Surrogate-model predictions

- P42/mnm RuO2(100) on Fm-3m NbC(100): ML-predicted r2SCAN+rVV10 work per unit area to separate the interface into two free surfaces 1.6 J m-2
- hexagonal K₃Sb(0001)/cubic Na₂S(111) interface: ML-predicted r2SCAN+rVV10 work per unit area to separate the interface into two free surfaces 0.3 J m-2